Properties predicted by machine learning for materials that may not exist:

ML-r2SCAN gives TiCoNi2 (P4/mmm) a bulk modulus B of 208 GPa.
ML-r²SCAN+rVV10 predicts that ZnSr<sub>2</sub>S<sub>3</sub> (Pnma, No. 62) has a bulk modulus B of 54 GPa.
ML-r²SCAN+U predicts that Mo<sub>15</sub>Fe<sub>2</sub>Ga<sub>3</sub>Th<sub>2</sub>Hf<sub>3</sub>O<sub>40</sub> (P6<sub>3</sub>mc, No. 186) has a bulk modulus B of 191 GPa.
ML-r2SCAN gives Rb2SiH6 (Fm-3m) a bulk modulus B of 16.9 GPa.